Estimates, from a fitted model

Columns: ML-estimated ΔH_f [eV per atom]; ML-estimated thermal conductivity [W m⁻¹ K⁻¹]; ML-estimated highest zone-centre phonon frequency [wavenumbers]
Cl1 F1 (P2₁/c): -0.50 1.72 640
gallium antimonide (GaSb₂): -0.14 4.43 212
Mg₃Ni intermetallic: -0.10 62 303
CaAg2S2: -1.03 1.10 269
silver neodymium fluoride (AgNdF₄): -3.25 1.32 414
potassium cadmium bromide (KCdBr₃): -1.48 0.56 192
CsH2WIO6: -1.50 0.83 2059
YMgCuPb intermetallic: -0.40 23.0 239
Br5 H2 Nd3 O10 Pb1: -1.81 0.94 1469
praseodymium neodymium oxide (PrNdO₃): -3.73 2.03 542
sodium magnesium chromium oxide (Na₂MgCr₂O₈): -2.09 2.65 938
I1 N1: 0.57 2.59 1070
FeS₁.₃₁Te₀.₀₂: -0.55 3.30 387
cobalt selenide (CoSe₇): -0.11 1.39 293
As₀.₈P₀.₂: 0.00 4.69 365
cesium lithium ytterbium chloride (Cs₂LiYbCl₆): -2.45 0.91 296